{"compound": "trirutile MgTa2O6", "system": "(101) face", "method": "ML-r²SCAN", "surface energy σ [J/m2]": 1.28}
{"compound": "GaCu2SnS4", "space_group": "P4/mmm, no. 123", "system": "(110) face", "method": "ML-r²SCAN+rVV10", "surface energy σ [J/m2]": 0.37}
{"compound": "Tl3CaCd2F9", "space_group": "P21, no. 4", "system": "(100) face", "method": "ML-r²SCAN+U+rVV10", "surface energy σ [J/m2]": 0.46}
{"compound": "TiPd3", "space_group": "Pm-3m, no. 221", "system": "(110) face", "method": "ML-r²SCAN", "surface energy σ [J/m2]": 2.03}
{"compound": "SbAlO4", "space_group": "Cmmm, no. 65", "system": "(010) face", "method": "ML-r²SCAN", "surface energy σ [J/m2]": 0.74}
{"compound": "CrGa3", "space_group": "Immm, no. 71", "system": "(112) face", "method": "ML-r²SCAN", "surface energy σ [J/m2]": 0.91}
{"compound": "YRu2O5", "space_group": "Pnma, no. 62", "system": "(103) face", "method": "ML-r²SCAN", "surface energy σ [J/m2]": 1.47}
{"compound": "MoGaAs", "space_group": "Fdd2, no. 43", "system": "(010) face", "method": "ML-r²SCAN", "surface energy σ [J/m2]": 1.44}
{"compound": "KBeInSe3", "space_group": "Cmcm, no. 63", "system": "(110) face", "method": "ML-r²SCAN", "surface energy σ [J/m2]": 0.24}
{"compound": "Ce2O2IBr", "space_group": "P4mm", "system": "(001) surface", "method": "ML-r²SCAN+U", "surface energy σ [J/m2]": 0.13}
{"compound": "Ba2Y2Ni2Ge3Rh2", "space_group": "P4mm, no. 99", "system": "(112) face", "method": "ML-r²SCAN", "surface energy σ [J/m2]": 0.90}
{"compound": "Rb2TlAsO3", "space_group": "Amm2, no. 38", "system": "(100) face", "method": "ML-r²SCAN", "surface energy σ [J/m2]": 0.21}